These calculated values have been blurred a little, so none is exact

monoclinic HfO2, S_O substitution paired with S at an O site | approximate HSE06 (remark: a level of S_O–S_O may be missing) | ε(+4/+2) referenced to the valence band edge: 1.68 eV
α-quartz SiO2 (P3221), C_O-S_O pair | approximate HSE06 (remark: C_O–S_O(-1) has rearranged away from the named sites) | location of ε(0/-1) above the valence band edge: 5.42 eV